The ML-estimated band gap of Rb2Mo2.97W0.03Se3O16 takes the value 3.3 electron-volts.
The ML-estimated highest phonon frequency of O10 S1 Sb2 Si2 takes the value 1302 cm⁻¹.